formula & space group & theory & remark & result \\
\hline
Ti4FeCo6Ni2Pt2 & I4/mmm, tetragonal & ML-r2SCAN meta-GGA & - & compression modulus 196 GPa \\
Si–Sr–Al–O–N glass (25.4 at.% Si, 7.4 at.% Sr, 6.3 at.% Al, 47.5 at.% O and 13.4 at.% N) & - & ML-r2SCAN+rVV10 & a learned potential made the glass & ΔE_form -2.65 eV/atom \\